Rough figures, taken from calculations and perturbed at random

| Compound | Symmetry | Case | Functional | Remark | Result |
|---|---|---|---|---|---|
| 2H-tungsten diselenide | - | Re–vacancy defect pair (Re_W–V_W) | approximate HSE | the donor level of Re_W is probably too deep | binding energy (positive if they attract) (Re_W(+1) + v_W(-1) → Re_W–v_W(0)) 1.04 eV |
| HfZrO4 | Pc | vacancy of Hf next to a vacancy of O, an ordered alloy | approximate HSE | v_Hf–v_O(-4) may not be converged | transition level above valence band (-3/-4) 5.06 eV |
| HfO2 | Pca21 | Ti on Hf's site next to a vacancy of Hf | approximate HSE | Ti_Hf–v_Hf(-4) may not be converged; Ti_Hf–v_Hf can rearrange into a lower defect | transition level above valence band (-2/-4) 1.45 eV |
| β-gallium oxide | C2/m, monoclinic | Ge–vacancy defect pair (Ge_Ga–V_O) | approximate HSE | Ge_Ga–v_O(+3) has rearranged away from the named sites | transition level above valence band (+3/+1) 2.61 eV |
| zircon-type hafnium silicate | - | interstitial Ge (Ge_i) diffusion, net charge +4 | approximate HSE | r2SCAN's barrier changed by +0.46 eV from the smaller supercell to the larger, so it may not be converged in the cell's size | migration barrier (along [0 0 1]) 1.75 eV |
| 4H-silicon carbide | P63mc, hexagonal | F atom occupying a C lattice site neighboring a vanadium atom occupying a Si lattice site | approximate HSE | - | transition level above valence band (+3/+2) 0.65 eV |
| α-alumina | R-3c, rhombohedral | Ti–Zr defect pair (Ti_Al–Zr_Al) | approximate HSE | - | transition level above valence band (-1/-2) 7.64 eV |
| hexagonal boron nitride | - | interstitial Zn (Zn_i) diffusion, doubly positive | approximate r²SCAN | - | migration barrier (within the (0 0 1) plane) 0.53 eV |
| MgO (magnesium oxide) | - | N atom occupying an O lattice site | approximate HSE | - | transition level above valence band (0/-1) 2.66 eV |
| alpha-quartz germanium dioxide | - | Al–Si defect pair (Al_Ge–Si_Ge) | approximate HSE | - | binding energy (positive if they attract) (between neutral defects) 0.16 eV |
| ZnSe (zinc selenide) | - | Al–vacancy defect pair (Al_Zn–V_Zn) | approximate HSE | - | binding energy (positive if they attract) (Al_Zn(+1) + v_Zn(-1) → Al_Zn–v_Zn(0)) 1.24 eV |
| wurtzite GaN | P63mc | Al on Ga's site next to Cd on Ga's site | approximate HSE | - | binding energy (positive if they attract) (Al_Ga(0) + Cd_Ga(-1) → Al_Ga–Cd_Ga(-1)) -0.44 eV |
| fluorite-type nickel disilicide | - | Ni-vacancy-assisted migration of Ni-site Pd | approximate r²SCAN | In r2SCAN the search met a form with two or more host atoms on other elements' sites, 2.0 eV under the path's top | migration barrier (in all three dimensions) 3.17 eV |
| monoclinic ZrO2 | P21/c | Al on Zr's site next to Sr on Zr's site | approximate HSE | - | binding energy (positive if they attract) (Fermi level at mid-gap) 0.32 eV |
| Si | Fd-3m | Mg migration by the interstitial mechanism, diamond-cubic, charge +2 | approximate r²SCAN | - | migration barrier (in all three dimensions) 0.8 eV |
| InGaZnO4 | P2/m | N on O's site next to Sn on In's site, an ordered alloy | approximate HSE | - | binding energy (positive if they attract) (N_O(-1) + Sn_In(+1) → N_O–Sn_In(0)) 0.67 eV |